| crystal | space group | system | functional | surface energy [J/m2] |
|---|---|---|---|---|
| Na9Li3Mg3Be6P10 | P42/mmc | (201) surface | ML-DFT-r2SCAN | 0.70 |
| SrHoAgTe3 | Cmcm | (001) surface | ML-DFT-r2SCAN | 0.43 |